Estimates from a network trained on simulations for possibly hypothetical materials (not simulated directly):

Task: estimate the ML-HSE06 hybrid DFT result for the (0 1 0) orthorhombic RbNaH2C4O8 surface [Cmmm] (from the bulk band edges).
Answer: ionization potential (IP) 7.1 eV

Task: estimate the ML-r2SCAN+U result for the (11-22) trigonal Ac1 O6 Pu1 Rh1 surface [P312] (from the bulk band edges).
Answer: ionization potential (IP) 5.3 eV

Task: estimate the ML-r2SCAN meta-GGA result for the (0 1 0) beta-silicon triboride surface (from the bulk band edges).
Answer: ionization potential (IP) 5.7 eV

Task: estimate the ML-r2SCAN meta-GGA result for the (1 1 2) monoclinic Gd3 N1 O1 Te2 surface [C2/m] (from the bulk band edges).
Answer: ionization potential (IP) 4.7 eV

Task: estimate the ML-r2SCAN meta-GGA result for the (10-12) hexagonal Cu2 Ge1 S2 Se1 surface [P63cm] (from the bulk band edges).
Answer: ionization potential (IP) 5.2 eV

Task: estimate the ML-r2SCAN meta-GGA result for the (0 1 0) orthorhombic NH4CH2O2N surface [Ibam] (from the bulk band edges).
Answer: ionization potential (IP) 6.1 eV

Task: estimate the ML-r2SCAN meta-GGA result for the (1 1 1) cubic lithium fluoride surface [F-43m] (from the bulk band edges).
Answer: ionization potential (IP) 8.8 eV

Q: What does ML-HSE06 hybrid DFT give for the (10-1) surface of Sr2CrSbO6 [P21/c] (from the bulk band edges)?
A: The ionization potential (IP) is 6.3 eV.

Q: What does ML-r2SCAN meta-GGA give for the (20-21) trigonal Ba1 F6 Zn2 surface [P-31m] (from the bulk band edges)?
A: The ionization potential (IP) is 7.9 eV.

Q: What does ML-r2SCAN meta-GGA give for the (0 0 1) orthorhombic F1 Li1 O4 Se1 Zn1 surface [Pnma] (from the bulk band edges)?
A: The ionization potential (IP) is 8.0 eV.

Q: What does ML-r2SCAN meta-GGA give for the (0 0 1) monoclinic Ca1 Ge1 O8 P2 surface [C2/m] (from the bulk band edges)?
A: The ionization potential (IP) is 5.1 eV.

Task: estimate the ML-r2SCAN meta-GGA result for the (21-34) surface of In6IrO12 [R-3] (from the bulk band edges).
Answer: ionization potential (IP) 6.3 eV

Task: estimate the ML-r2SCAN+rVV10 result for the (1 1 0) monoclinic silicon diselenide surface [C2/m] (from the bulk band edges).
Answer: ionization potential (IP) 5.9 eV

Q: What does ML-r2SCAN meta-GGA give for the (1 0 3) tetragonal Au2 Ba1 O4 surface [I41/a] (from the bulk band edges)?
A: The ionization potential (IP) is 5.8 eV.

Task: estimate the ML-HSE06 hybrid DFT result for the (2 0 -3) triclinic C8H3B2Br4MnO3 surface [P-1] (from the bulk band edges).
Answer: ionization potential (IP) 6.8 eV

Q: What does ML-HSE06 hybrid DFT give for the (0 0 1) monoclinic As1 Na2 Ni2 P1 S8 surface [C2/c] (from the bulk band edges)?
A: The ionization potential (IP) is 6.2 eV.

Task: estimate the ML-r2SCAN meta-GGA result for the (2 1 0) tetragonal STO surface [P4mm] (from the bulk band edges).
Answer: ionization potential (IP) 5.7 eV

Task: estimate the ML-HSE06 hybrid DFT result for the (310) surface of KBiTi2O6 [Pnma] (from the bulk band edges).
Answer: ionization potential (IP) 7.1 eV

Task: estimate the ML-r2SCAN+rVV10 result for the (1 0 -2) monoclinic Bi1 Rb1 S4 Si1 surface [P21/c] (from the bulk band edges).
Answer: ionization potential (IP) 5.6 eV

Task: estimate the ML-r2SCAN+U result for the (3 0 2) tetragonal Fe1 O6 Sr2 Ta1 surface [P41212] (from the bulk band edges).
Answer: ionization potential (IP) 6.3 eV

Task: estimate the ML-r2SCAN meta-GGA result for the (110) surface of Ba3Al2P4 [C2/c] (from the bulk band edges).
Answer: ionization potential (IP) 3.3 eV

Task: estimate the ML-r2SCAN meta-GGA result for the (110) surface of VPO5 [C2/c] (from the bulk band edges).
Answer: ionization potential (IP) 9.4 eV

Q: What does ML-r2SCAN+rVV10 give for the (1 1 -1) monoclinic Al2 Ba1 P4 Sr2 surface [C2/m] (from the bulk band edges)?
A: The ionization potential (IP) is 3.4 eV.

Q: What does ML-r2SCAN meta-GGA give for the (2 0 -1) monoclinic Bi1 O12 Sr3 V3 surface [C2/m] (from the bulk band edges)?
A: The ionization potential (IP) is 6.2 eV.